Surrogate-model predictions

[ML-predicted r2SCAN+rVV10] Pm-3m ThTe(111) on Imm2 Cu2GeTe3(121): work of separation per unit area = 2.88 J/m²
[ML-predicted r2SCAN+rVV10] P6_3/mmc Nb2GaC(0001) on Fm-3m RbBr(100) (remark: this method failed a lab check: work of separation): work of separation per unit area = 0.47 J/m²
[ML-predicted r2SCAN+rVV10] P6/mmm HfB2(10-11) on R-3m AgScO2(01-12) (remark: this method failed a lab check: work of separation): work of separation per unit area = 2.1 J/m²
[ML-predicted r2SCAN+rVV10] Pbcn W2C(111) on I41md TaP(103): work of separation per unit area = 3.5 J/m²
[ML-predicted r2SCAN+rVV10] Pm-3m ZrRu(110) on P6_3/mmc Na3As(10-10) (remark: this method failed a lab check: work of separation): work of separation per unit area = 1.23 J/m²
[ML-predicted r2SCAN+rVV10] I4/mmm MoSi2(001) on Fm-3m Cs2TeCl6(100) (remark: this method failed a lab check: work of separation): work of separation per unit area = 0.37 J/m²
[ML-predicted r2SCAN+rVV10] Pmmn RuB2(100) on P6_3/mcm Sc5Si3(0001): work of separation per unit area = 3.39 J/m²
[ML-predicted r2SCAN+rVV10] Im-3m Li(100) on R-3m BaSiF6(10-10) (remark: this method failed a lab check: work of separation): work of separation per unit area = 0.62 J/m²
[ML-predicted r2SCAN+rVV10] P6/mmm NdGa2(0001) on Pmmn Cu3Sn(100): work of separation per unit area = 2.39 J/m²
[ML-predicted r2SCAN+rVV10] P6_3mc ZnO(10-10) on Pna2_1 ZnCl2(010): work of separation per unit area = 0.93 J/m²
[ML-predicted r2SCAN+rVV10] R-3m PtCoO2(0001) on Cmcm ZrSi2(010): work of separation per unit area = 6.18 J/m²
[ML-predicted r2SCAN+rVV10] P6/mmm NbAu2(10-10) on P4_2/mnm GeO2(100) (remark: this method failed a lab check: work of separation): work of separation per unit area = 2.46 J/m²
[ML-predicted r2SCAN+rVV10] P4/mmm TaRu(110) on I4/mcm Ta2Ni(110): work of separation per unit area = 5.49 J/m²
[ML-predicted r2SCAN+rVV10] I4/mmm Pt2Si(112) on P213 PdGa(110): work of separation per unit area = 2.81 J/m²
[ML-predicted r2SCAN+rVV10] Fm-3m CaF2(111) on P-6m2 GaSe(0001): work of separation per unit area = 0.32 J/m²
[ML-predicted r2SCAN+rVV10] Pm-3m Sr3SnO(110) on Ia-3 Y2O3(110) (remark: this method failed a lab check: work of separation): work of separation per unit area = 1.09 J/m²
[ML-predicted r2SCAN+rVV10] Pbcn V2C(111) on F-43m TiPtGe(110) (remark: this method failed a lab check: work of separation): work of separation per unit area = 3.8 J/m²
[ML-predicted r2SCAN+rVV10] P4/mbm Mo3B2(201) on I4/mcm RbN3(112) (remark: this method failed a lab check: work of separation): work of separation per unit area = 0.94 J/m²
[ML-predicted r2SCAN+rVV10] TiO2-terminated BaTiO3(001) with a Pt3Sn(111) overlayer (remark: this method failed a lab check: a work of adhesion's change between two substrates): interface separation energy = 1.1 J/m²
[ML-predicted r2SCAN+rVV10] I4_1/amd Sn(100) on R-3m KLaO2(0001) (remark: this method failed a lab check: work of separation): work of separation per unit area = 0.3 J/m²
[ML-predicted r2SCAN+rVV10] I-43d Y2C3(100) on P4/mbm Hf3Ge2(100): work of separation per unit area = 2.7 J/m²
[ML-predicted r2SCAN+rVV10] Im-3m W(110) on P21/c TaON(111) (remark: this method failed a lab check: work of separation): work of separation per unit area = 2.92 J/m²
[ML-predicted r2SCAN+rVV10] Fm-3m HfC(100) on Pm-3m LaSn3(110): work of separation per unit area = 1.57 J/m²
[ML-predicted r2SCAN+rVV10] Im-3m Ra(100) on R-3c LaAlO3(11-20) (remark: this method failed a lab check: work of separation): work of separation per unit area = 0.74 J/m²